Within ML-r2SCAN+rVV10 with HSE06 band edges, a Cs2TeCl6(110) [Fm-3m]/SnSe(010) [Cmcm] junction is found to have a conduction band step from SnSe to Cs2TeCl6 of 0.11 eV.
a Ba2SnO4(001) [I4/mmm]/Sb2Se3(100) [Pnma] junction was studied in ML-r2SCAN+rVV10 with HSE06 band edges, where its conduction band step from Sb2Se3 to Ba2SnO4 equals 2.79 eV.
Within ML-r2SCAN+rVV10 with HSE06 band edges, a Ca2GeO4(010) [Pnma]/CuGaS2(110) [I-42d] junction is found to have a conduction band step from CuGaS2 to Ca2GeO4 of 0.58 eV.
a Sc2O3(110) [Ia-3]/TiO2(100) [P4_2/mnm] junction was studied in ML-r2SCAN+rVV10 with HSE06 band edges, where its conduction band step from TiO2 to Sc2O3 equals 2.19 eV.
Within ML-r2SCAN+rVV10 with HSE06 band edges, an InSe(0001) [P6_3/mmc]/LaAlO3(110) [Pm-3m] junction is found to have a conduction band step from LaAlO3 to InSe of -2.11 eV.
Within ML-r2SCAN+rVV10 with HSE06 band edges, a CoCr2O4(100) [Fd-3m]/SrSnO3(010) [Pnma] junction is found to have a conduction band step from SrSnO3 to CoCr2O4 of 1.16 eV.
Within ML-r2SCAN+rVV10 with HSE06 band edges, a Li3P(10-10) [P6_3/mmc]/AlF3(01-12) [R-3c] junction is found to have a conduction band step from AlF3 to Li3P of -1.58 eV.
Within ML-r2SCAN+rVV10 with HSE06 band edges, a CaCN2(01-12) [R-3m]/Bi2Al4O9(010) [Pbam] junction is found to have a conduction band step from Bi2Al4O9 to CaCN2 of 2.08 eV.
Fm-3m MgS(100) on Fm-3m CsF(100) was studied in ML-r2SCAN+rVV10 with HSE06 band edges, where its conduction band step from CsF to MgS equals 0.25 eV.
a BN(110) [F-43m]/SnO2(100) [P4_2/mnm] junction, lattice match 2 was studied in ML-r2SCAN+rVV10 with HSE06 band edges, where its conduction band step from SnO2 to BN equals 4.55 eV.
a Sc2Se3(001) [Fddd]/LaCrO3(100) [Pnma] junction was studied in ML-r2SCAN+rVV10 with HSE06 band edges, where its conduction band step from LaCrO3 to Sc2Se3 equals -1.66 eV.
Within ML-r2SCAN+rVV10 with HSE06 band edges, a GeTe(11-20) [R3m]/SrTiO3(100) [Pm-3m] junction is found to have a conduction band step from SrTiO3 to GeTe of 0.16 eV.
Within ML-r2SCAN+rVV10 with HSE06 band edges, a SrCN2(11-20) [R-3m]/BaMg2P2(10-11) [P-3m1] junction is found to have a conduction band step from BaMg2P2 to SrCN2 of 0.94 eV.
Within ML-r2SCAN+rVV10 with HSE06 band edges, R-3m CdCN2(01-12) on P42/mnm ZnF2(100) is found to have a conduction band step from ZnF2 to CdCN2 of 0.93 eV.
Within ML-r2SCAN+rVV10 with HSE06 band edges, a ZnP2(001) [P4_32_12]/InAs(110) [F-43m] junction is found to have a conduction band step from InAs to ZnP2 of 1.42 eV.
a TlSbTe2(0001) [R-3m]/SrMg2Bi2(0001) [P-3m1] junction was studied in ML-r2SCAN+rVV10 with HSE06 band edges, where its conduction band step from SrMg2Bi2 to TlSbTe2 equals -1.05 eV.